Values estimated by a neural network for real and hypothetical materials.

Within ML-r2SCAN with HSE06 band edges, interstitial Mg in MgZnS2 in Pmc21 (in the growth that favours it most) (remark: further charges may be stable) is found to have a formation energy with Fermi level in mid gap of 1.6 eV. Within ML-r2SCAN+rVV10, Bi₂AsTe in R-3m is found to have a shear modulus of 13 GPa. Within ML-r2SCAN meta-GGA, CsRb2SiF7 in P4/mbm is found to have a hole mass of 4 m_e. The (0001) surface of Mo6Co7 in R-3m was studied in ML-r2SCAN meta-GGA, where its adsorption energy of Cl by r2SCAN equals -2.1 eV.